Learned estimates of DFT results for possibly hypothetical materials:

[ML-HSE06] NaScSe2 in P-3m1: estimated minimum direct band gap = 3.08 eV